Machine-learning estimates for possibly hypothetical materials.

In0.1875Ga0.8125As0.625Sb0.375/AlAs0.8125P0.1875 heterojunction (substrate: GaAs(001)); ML-HSE06 + spin-orbit coupling (remark: this method failed a lab check); CBM of AlAs0.8125P0.1875 relative to In0.1875Ga0.8125As0.625Sb0.375 0.01 eV
RaO (C2/m); ML-DFT (r2SCAN); shear modulus 19.2 GPa
Si0.68La0.28Ta0.04O1.88 glass; an ML model of a learned potential; mass density 3.65 g/cm3
(SiO₂)₀.₅₁₃(ZrO₂)₀.₄₄(Y₂O₃)₀.₀₄₇ glass; ML-r2SCAN+rVV10 (remark: a learned potential made the glass); mass density 3.84 g/cm3
Sr4Ni2WTeO12 (P-1), (120) surface; ML-r2SCAN+rVV10; ionisation energy 5.47 eV
W(110) on LaInO3(001) (orthorhombic perovskite structure); ML-r2SCAN+rVV10 (remark: this method failed a lab check); interfacial work of separation 2.84 J/m^2
CuZn(110) on SiO2(001) (α-cristobalite structure); ML-r2SCAN+rVV10 with HSE06 band edges; Schottky barrier height for electrons 3.36 eV
Ge/Si0.875Ge0.125 on Si0.75Ge0.25(001); ML-HSE06 + spin-orbit coupling (remark: this method failed a lab check); VBM of Ge relative to Si0.875Ge0.125 0.87 eV
a-HfSiO4–CrPt interface; ML-DFT (r2SCAN) (remark: a learned potential made the glass; this method failed a lab check); eWF 4.70 eV
NaSrSi2O5·2H2O (C2/c); ML-DFT (r2SCAN); ε(0) 6.9
TiB2 (0001) (P6/mmm) grown on HfRu (100) (Pm-3m); ML-r2SCAN+rVV10 (remark: this method failed a lab check); interfacial work of separation 6.04 J/m^2
CaSc3Fe (P-6m2), (0001)-oriented surface; ML-DFT (r2SCAN); γ_surf 0.75 J/m^2
W, dilute Si impurity; ML-DFT (r2SCAN); heat of solution with respect to the pure elemental solute 0.53 eV
RuRh3Be16Al4 (P-43m); ML-DFT (r2SCAN); intrinsic resistivity at 300 K 19.9 μΩ-cm
C20H8S2 (P21/c), migration of the C interstitial, ion charge: 3, path: the easiest; ML-HSE06 on a learned potential's paths; migration barrier 0.71 eV
YSF (P4/nmm), As-on-S substitution, optimal growth conditions for forming the defect; ML-r2SCAN with HSE06 band edges (remark: further charges may be stable); defect formation energy at mid-gap 1.24 eV
TiPd7O16 (Immm), (0 0 1)-oriented surface, from the bulk band edges; ML-DFT (r2SCAN); ionisation energy 6.93 eV
Ta (110) on rhenium diboride-type ReB2 (10−10); ML-r2SCAN+rVV10 (remark: this method failed a lab check); interfacial work of separation 5.76 J/m^2
Si0.96875Sn0.03125/Si0.84375Ge0.15625 on Si0.25Ge0.75(001); ML-HSE06 + spin-orbit coupling (remark: this method failed a lab check); CBM of Si0.84375Ge0.15625 relative to Si0.96875Sn0.03125 0.06 eV
CuSc2S4 (Fd-3m); ML-DFT (r2SCAN); bulk elastic modulus 83 GPa
Cu4Ge (P4/nmm), (1 1 1)-oriented surface; ML-DFT (r2SCAN); vacuum work function 4.70 eV
In3VO6 (F222); ML-hybrid DFT (HSE06); optical permittivity ε_opt 4.32
ZnS (100) (F-43m)/SrSe (100) (Fm-3m); ML-r2SCAN+rVV10 with HSE06 band edges; VBM of ZnS relative to SrSe -0.15 eV
Sc3Ga4Ge2 (P-62m); ML-DFT (r2SCAN); formation energy from the elements -0.60 eV/atom